# Learned estimates of DFT results for known or invented materials (not calculations)

At the ML-r²SCAN+U and HSE06 level, V3Mn2O8 in Cmce shows an εs of 16.0. At the ML-r²SCAN level, potassium hexafluoropalladate(IV) in Fm-3m shows an εs of 4.75. At the ML-r²SCAN level, Sr3SeO6 in P21/c shows an εs of 14.4. At the ML-r²SCAN level, Al3RuO6 in P2/c shows an εs of 12.3.